Approximate values: calculated results with some random noise added.

Evaluating the pairing energy (energy released on pairing) for neutral pair from neutral constituents for a Ga atom occupying a Si lattice site adjacent to an O interstitial (Ga$_{Si}$–O$_{i}$) in zinc-blende Si$_{0.5}$Ge$_{0.5}$ (modeled as an ordered alloy) with approximate hybrid DFT (HSE06) gives about 0.1 eV.
The pairing energy (energy released on pairing) for neutral pair from neutral constituents that approximate hybrid DFT (HSE06) assigns to C at a substitutional site adjacent to Zn at a substitutional site (C$_{Si}$–Zn$_{Si}$) in silicon is about 0.88 eV.
This section concerns S on Si's site next to a vacancy of Si in diamond cubic Si (Fd-3m), whose pairing energy (energy released on pairing) for neutral pair from neutral constituents in approximate hybrid DFT (HSE06) is about 3.02 eV.
Estimated pairing energy (energy released on pairing) for neutral pair from neutral constituents for a Sc atom occupying a Hf lattice site adjacent to a H interstitial (Sc$_{Hf}$–H$_{i}$) in polar orthorhombic hafnium oxide (Pca2$_{1}$) (approximate hybrid DFT (HSE06)): 5.40 eV.
The pairing energy (energy released on pairing) for neutral pair from neutral constituents for a Be atom occupying an In lattice site adjacent to P on the In site (Be$_{In}$–P$_{In}$) in indium phosphide, according to approximate hybrid DFT (HSE06), is about 1.69 eV.
The short answer is that the approximate hybrid DFT (HSE06) pairing energy (energy released on pairing) for neutral pair from neutral constituents for B on the N site adjacent to a H interstitial (B$_{N}$–H$_{i}$) in hexagonal boron nitride is 3.62 eV.
Using approximate hybrid DFT (HSE06), we find that the pairing energy (energy released on pairing) for neutral pair from neutral constituents for F on O's site next to Y on Ge's site in α-quartz GeO2 (P3121) (remark: Y_Ge can rearrange into a lower defect) is about 5.22 eV.
Note on a N atom occupying an O lattice site adjacent to a Si atom occupying a Zr lattice site (N$_{O}$–Si$_{Zr}$) in m-zirconia: pairing energy (energy released on pairing) for neutral pair from neutral constituents with approximate hybrid DFT (HSE06) is 0.82 eV.
[approximate hybrid DFT (HSE06)] The pairing energy (energy released on pairing) for neutral pair from neutral constituents for In at a substitutional site adjacent to N at a substitutional site (In$_{Si}$–N$_{Si}$) in silicon is about 2.02 eV.
The approximate hybrid DFT (HSE06) functional places the pairing energy (energy released on pairing) for neutral pair from neutral constituents for an Al atom occupying a Zr lattice site adjacent to a F interstitial (Al$_{Zr}$–F$_{i}$) in baddeleyite (zirconia) (remark: Al_Zr–F_i(0) can rearrange into a lower defect; Al_Zr–F_i can rearrange into a lower defect; the host may rearrange around F_i(0); F_i can rearrange into a lower defect) at about 1.70 eV.
In approximate hybrid DFT (HSE06), the pairing energy (energy released on pairing) for neutral pair from neutral constituents associated with a B atom occupying a Mg lattice site adjacent to a F atom occupying an O lattice site (B$_{Mg}$–F$_{O}$) in magnesium oxide (remark: B_Mg–F_O can rearrange into a lower defect) is 1.5 eV.
Going by approximate hybrid DFT (HSE06), the pairing energy (energy released on pairing) for neutral pair from neutral constituents for an Al atom occupying an Y lattice site adjacent to a Ge atom occupying an Y lattice site (Al$_{Y}$–Ge$_{Y}$) in C-type yttrium oxide should be about 0.38 eV.
